Output of a DFT surrogate for materials that may not exist (not calculations):

formula  theory  remark  n-type barrier height [eV]
Hf2Pd/Si(100) Schottky contact, with Zn segregated at the interface  ML-r2SCAN with HSE06 band edges  this method failed a lab check  0.3
PdTe/6H-SiC(0001) Schottky contact  ML-r2SCAN with HSE06 band edges  this method failed a lab check  1.0
NiAs on ZnO(000-1)  ML-r2SCAN with HSE06 band edges  this method failed a lab check  0.5
YC2/ZnS(001) Schottky contact  ML-r2SCAN with HSE06 band edges  this method failed a lab check  0.8
ScAg/ZnO(10-10) Schottky contact  ML-r2SCAN with HSE06 band edges  this method failed a lab check  -0.3
Er2Pt/AlAs(110) Schottky contact  ML-r2SCAN with HSE06 band edges  this method failed a lab check; 4f levels left out  0.6
ZrFe2/ZnO(000-1) Schottky contact  ML-r2SCAN with HSE06 band edges  this method failed a lab check  0.1
TiRh3/3C-SiC(100) Schottky contact  ML-r2SCAN with HSE06 band edges  this method failed a lab check  0.7